Approximate values from a learned model for materials that may not exist:

With ML-r²SCAN, we obtain for MoSc on amorphous ZrO2 (remark: a learned potential made the glass; this method failed a lab check) an effective work function of 3.61 eV.

Calculations on a ScAl₃/SiGe(110) stack with ML-r2SCAN with HSE06 band edges (remark: this method failed a lab check) yield an electron barrier of 0.56 eV.

Calculations on the MgGeN₂(010)/Ag₂ZnSnS₄(110) heterojunction with ML-r2SCAN+rVV10 with HSE06 band edges yield a valence offset (film less substrate) of -1.02 eV.

Calculations on amorphous Al-Zr-O-N (cation ratio Al:Zr = 63:37, N/(N+O) = 0.5) with ML-r2SCAN+rVV10 (remark: a learned potential made the glass) yield a Young's modulus of 166 GPa.

Calculations on the (10-11) surface of BaSr3O4 (R-3) (from the bulk band edges) with ML-r²SCAN yield an ionization potential of 3.38 eV.

With ML-r2SCAN+rVV10, we obtain for IrSF (R-3m) (remark: without LO-TO splitting) a highest zone-center phonon of 435 cm-1.

Calculations on Ta₂B(101) covered by Al(111) with ML-r2SCAN+rVV10 (remark: this method failed a lab check) yield a work of separation of 3.72 J/m².

Calculations on Zr4BiN2 (Cmcm) with ML-r²SCAN yield a shear modulus of 67 GPa.

Calculations on a-ZrO₂ covered by FeHf with ML-r²SCAN (remark: a learned potential made the glass) yield a unrelaxed work of separation of 3.90 J/m².

Calculations on Mn₄GaGe₃ (R3) with ML-r²SCAN yield a formation energy of -0.07 eV/atom.

Calculations on amorphous Ta-Si-Al-O-N (cation ratio Ta:Si:Al = 50:41:9, N/(N+O) = 0.28) with ML-r²SCAN (remark: a learned potential made the glass) yield a predicted gap with tail states of 2.55 eV.

Calculations on the (001) facet of TiVGe (P4/nmm) with ML-RPBE yield an adsorption energy of OH by RPBE of -1.50 eV.

With ML-r²SCAN, we obtain for the (102) facet of SrTb₂S₄ (Pnma) (remark: 4f levels left out) an ionization potential of 5.61 eV.

Calculations on the (111) facet of Ca₂CuAl (Fm-3m) with ML-r²SCAN yield a work function of 2.61 eV.

Calculations on Na₂PbUBr₈ (P2/m) with ML-r2SCAN+U+rVV10 yield a formation energy of -1.47 eV/atom.

Calculations on amorphous Si-Al-Hf-B-O-N (cation ratio Si:Al:Hf:B = 83:7:5:5, N/(N+O) = 0.4) with ML-r2SCAN+rVV10 (remark: a learned potential made the glass) yield a formation energy of -2.14 eV/atom.